| crystal | symmetry | functional | remark | predicted band gap [eV] |
|---|---|---|---|---|
| ordered Si₀.₅Ge₀.₅S₂ | R-3, #148 | ML-G0W0 with spin-orbit coupling | - | 4.0 |
| CaMgZnN₂ | P3m1, #156 | ML-HSE06 hybrid DFT | - | 2.5 |
| MoB₂Te₄ | R3, #146 | ML-HSE06 hybrid DFT | - | 1.6 |
| Eu2Sc3Au3O12 | P4/mnc | ML-PBE0 | - | 3.6 |
| MgSc₂Ni₅As₆ | P-4m2, #115 | ML-HSE06 hybrid DFT | - | 0.0 |
| PbLaO2Br | P1 | ML-HSE06 hybrid DFT | - | 3.9 |
| ordered LaIn₀.₈₇₅Al₀.₁₂₅O₃ | P-1, #2 | ML-HSE06 hybrid DFT | - | 4.6 |
| K₂NaLa₂TlIn₂Br₁₂ | P2/m, #10 | ML-HSE06 hybrid DFT | - | 3.7 |
| ordered Zn₅.₅Cd₀.₅HgPbS₈ | R3, #146 | ML-HSE06 hybrid DFT | - | 2.2 |
| Rb₂H₈RhAu | P-1, #2 | ML-HSE06 hybrid DFT | - | 3.2 |
| PrZnCd₂Sn₃Sb₂ | I4/mmm, #139 | ML-HSE06 hybrid DFT | 4f levels left out | 0.0 |
| Rb₂CdSnTe₂Se₂ | Fmm2, #42 | ML-HSE06 hybrid DFT | - | 1.9 |
| CaMn₂O₂(PO₄)₂ | Ibam, #72 | ML-HSE06 hybrid DFT | - | 1.8 |
| ordered TbSe₀.₅S₀.₅ | R3m, #160 | ML-HSE06 hybrid DFT | 4f levels left out | 0.0 |
| SnIrO₄ | I4₁md, #109 | ML-HSE06 hybrid DFT | - | 0.9 |
| ordered Rb₀.₅K₀.₅NO₃ | C2/c, #15 | ML-HSE06 hybrid DFT | - | 5.2 |
| Sn₇RuW₈O₃₂ | C2, #5 | ML-HSE06 hybrid DFT | - | 2.0 |
| Ba₃PdO₄ | Pmmm, #47 | ML-HSE06 hybrid DFT | - | 1.7 |
| Zr₂NS | P6₃/mmc, #194 | ML-HSE06 hybrid DFT | - | 0.0 |
| Ac₇ZnIn₃ThN₁₂ | P-1, #2 | ML-HSE06 hybrid DFT | - | 2.0 |
| Na₆CaMg₃Pa₂Te₃S₉ | C2/m, #12 | ML-HSE06 hybrid DFT | - | 2.1 |
| AcGa₂BiO₆ | Pnma, #62 | ML-DD-r2SCANH with spin-orbit coupling | - | 4.7 |
| BeCdSn₂As₄ | I-42m, #121 | ML-HSE06 hybrid DFT | - | 0.6 |
| Si6TeH18Se2 | I4/mmm | ML-DD-r2SCANH with spin-orbit coupling | - | 5.6 |